Estimates, from a fitted model

Columns: ML-estimated index of refraction; ML-estimated indentation hardness [GPa]
S4Br2O15 1.72 1.8
Y6Cs7BrO15 1.85 4.7
Pb2Fe2Ti4O13 2.52 5.8
Ga3Li5F14 1.42 2.2
Pb2(HF2)(IF6)F2 1.65 1.0
Rb2CuBr4H4O2 1.71 1.3
MnH4Ba2F2O4 1.65 2.4
AlH3O2.4N0.6 (P21/c, No. 14) 1.52 2.1
KCuF3H4O2 1.46 2.2
Ga2Hg3Si3Se12 2.79 2.4
NaNb4Cs3P2O17 1.92 5.8
Pt2K2S3O12 (P213, No. 198) 1.73 3.6
CrBa2SbO6 2.11 11
Zn2MgTe3 2.57 1.2
Ba2I2S (Ibam, No. 72) 2.01 0.9
SnK2F4 1.53 1.1